Q: What does ML-r2SCAN+U give for Mn3Sm4Li6Si3O18 in P321, No. 150 (calculated at 300 K)?
A: The κL (isotopically pure) is 1.9 W/mK.

Q: What does ML-r2SCAN+rVV10 give for SiO2–P2O5–Al2O3–TiO2 glass (86.8 mol% SiO2, 5.5 mol% P2O5, 4.4 mol% Al2O3, 3.3 mol% TiO2) (remark: a learned potential made the glass)?
A: The Young's modulus (Y) is 64 GPa.

Task: estimate the ML-r2SCAN+rVV10 with HSE06 band edges result for S on Fe's site in Zn3Fe2GeS8 in Pc (in the growth that favours it most) (remark: further charges may be stable).
Answer: formation energy for EF in the middle of the band gap 2.0 eV

Task: estimate the ML-r²SCAN result for Mo3Pb on amorphous HfO2 (remark: a learned potential made the glass; this method failed a lab check).
Answer: gate electrode EWF 4.1 eV

Task: estimate the ML-r²SCAN result for Ca6MgCu22 in Fm-3m.
Answer: bulk elastic modulus 84 GPa

Q: What does ML-RPBE give for a (101)-oriented surface of ordered Ba0.5Sr0.5HfO3 in P4/mmm, No. 123?
A: The CO adsorption energy using the revised PBE functional of Hammer, Hansen and Nørskov is -0.6 eV.

Q: What does ML-r²SCAN give for V_Se× in AgTlSe2 in R-3m, No. 166 (selenium chemical potential at its upper limit)?
A: The energy of formation is 0.6 eV.

Task: estimate the ML-r²SCAN result for (Li,Rb)Ox-inserted amorphous SiO2/HfO2 (inserted cations: 75% Li, 25% Rb) (remark: a learned potential made the glass; this method failed a lab check; the HfO2 is largely crystalline).
Answer: threshold voltage shift -1.32 V